A fitted model's guesses for possibly hypothetical materials

We ran ML-hybrid DFT (HSE06) on Y4Al3Se12 in P1 and found that its optical permittivity ε_opt is 7.52.
When manganese monotelluride (MnTe) in P6_3mc, no. 186 is calculated with ML-r2SCAN and HSE06, the optical permittivity ε_opt is 5.95.
We ran ML-hybrid DFT (HSE06) on ordered Na1.8Li1.2IrF7 in R-3, no. 148 and found that its optical permittivity ε_opt is 2.31.
We ran ML-hybrid DFT (HSE06) on Sr6LiY6InO17 in Pnma, no. 62 and found that its optical permittivity ε_opt is 3.50.
When K2CdSnTeSeS2 in P1 is calculated with ML-hybrid DFT (HSE06), the optical permittivity ε_opt is 4.81.
We ran ML-PBEsol+U on NdScRuO5 in P-43m, no. 215 and found that its optical permittivity ε_opt is 7.43.
We ran ML-hybrid DFT (HSE06) on Lu2CuFeO5 in P31m, no. 157 and found that its optical permittivity ε_opt is 4.49.
We ran ML-r2SCANh on Y2ZnTiO6 in R3, no. 146 and found that its optical permittivity ε_opt is 4.35.
When Cs2NaSbF6 in Fm-3m is calculated with ML-hybrid DFT (HSE06), the optical permittivity ε_opt is 2.40.
When MgCd3O4 in Cmmm is calculated with ML-hybrid DFT (HSE06), the optical permittivity ε_opt is 4.51.
We ran ML-DFT (r2SCAN) on NaAsPH3O7 in R3 and found that its optical permittivity ε_opt is 2.51.
We ran ML-DFT (r2SCAN) on HfSn3O8 in P1, no. 1 and found that its electronic contribution to the dielectric constant from r2SCAN is 4.33.
When PtZrO4 in P-42_1m, no. 113 is calculated with ML-r2SCAN+U and HSE06, the optical permittivity ε_opt is 5.83.
We ran ML-hybrid DFT (HSE06) on LiCa3PO6 in R-3c and found that its optical permittivity ε_opt is 3.15.
When Na7TlCO15 in P-1, no. 2 is calculated with ML-DFT (r2SCAN), the electronic contribution to the dielectric constant from r2SCAN is 2.57.
We ran ML-DFT (r2SCAN) on NaCa3YMg3S8 in P-3 and found that its electronic contribution to the dielectric constant from r2SCAN is 4.40.
When YLaO3 in Pnma, no. 62 is calculated with ML-HSE06, on the structure from r2SCAN, the optical dielectric constant ε_∞ calculated with HSE06 is 4.04.
When zinc monouranate (ZnUO4) in Imma, no. 74 is calculated with ML-r2SCAN+U and HSE06, the optical permittivity ε_opt is 4.41.
We ran ML-DFT (r2SCAN) on Ag6TeS2 in P1, no. 1 and found that its electronic contribution to the dielectric constant from r2SCAN is 10.3.
We ran ML-r2SCAN+rVV10 and HSE06 on KBrSiS4 in P2_1, no. 4 and found that its optical permittivity ε_opt is 3.95.
We ran ML-r2SCAN+U and HSE06 on Cs2Rb2Li6VNiO8 in P-1 and found that its optical permittivity ε_opt is 3.03.
When TmYAl2O6 in Pmc21 is calculated with ML-DFT (r2SCAN), the optical permittivity ε_opt is 3.83.
When LiAlSiO4·H2O in Pna2_1, no. 33 is calculated with ML-DFT (r2SCAN), the electronic contribution to the dielectric constant from r2SCAN is 2.31.
When Cs3WF8 in I-42m is calculated with ML-hybrid DFT (HSE06), the optical permittivity ε_opt is 2.22.
We ran ML-hybrid DFT (HSE06) on TiHgP2Se4O4 in Pmmn, no. 59 and found that its optical permittivity ε_opt is 5.05.
We ran ML-r2SCAN+U and HSE06 on Cs3Fe(PO4)2 in C2/c and found that its optical permittivity ε_opt is 2.74.
We ran ML-r2SCAN and HSE06 on SrRu2O6 in Pbam and found that its optical permittivity ε_opt is 9.6.
When AgMnVO4 in P-1, no. 2 is calculated with ML-hybrid DFT (HSE06), the optical permittivity ε_opt is 4.51.
When MnPt9Se3O21 in P1, no. 1 is calculated with ML-hybrid DFT (HSE06), the optical permittivity ε_opt is 6.83.
We ran ML-hybrid DFT (HSE06) on SnSb2Pd3O13 in P-1 and found that its optical permittivity ε_opt is 5.82.
We ran ML-hybrid DFT (HSE06) on Bi2ScAlO6 in P2_1/c, no. 14 and found that its optical permittivity ε_opt is 5.69.
We ran ML-DFT (r2SCAN) on RbBiO2 in Pbcn and found that its electronic contribution to the dielectric constant from r2SCAN is 3.66.